Estimates, from a fitted model

For each compound: ML-estimated Debye temperature [kelvin]; ML-estimated average volume per atom [Å³/atom]; ML-estimated Young modulus [gigapascals]; ML-estimated formation enthalpy [eV per atom]
In2Pt5PdSb2: 193, 18.27, 116, -0.52
SrCu2As1.8Sb0.2: 238, 19.32, 72, -0.59
Hf0.1Ta0.9: 246, 18.56, 176, -0.04
Cd0.89Y0.11O: 332, 13.86, 109, -1.62
Cu0.888Ag0.222Mn0.9As0.99: 249, 15.71, 81, -0.17
LuCo0.02SbIr0.98: 229, 20.6, 148, -0.92
AgNaSb2: 177, 26.9, 34.1, -0.19
NbTiTaLa (Im-3m, #229): 176, 22.1, 70, 0.04